These calculated values have been blurred a little, so none is exact

We ran approximate DFT-HSE06 on the F_{O}–V_{O} complex in rhombohedral LAO (R-3c, #167) and found that its binding energy Eb (Fermi energy at the conduction band edge, energy cost of separating the pair) is -0.54 eV.